At the ML-r²SCAN level, La₄CuN₂ (space group Cmcm) shows a K0 of 69 GPa. According to ML-r²SCAN, Zr₉Nb₃V₄Rh₂ (space group Cmcm) has a formation energy of -0.2 eV per atom. At the ML-r2SCAN+rVV10 level, a (130)-oriented surface of CaYTmSe₄ (space group Cmcm) (from the bulk band edges) (remark: 4f levels left out) shows an ionization potential of 5.1 eV. At the ML-r²SCAN level, a (111̄)-oriented surface of Ba₂IrO₄ (space group P2₁/c) shows an ionization potential of 3.1 eV.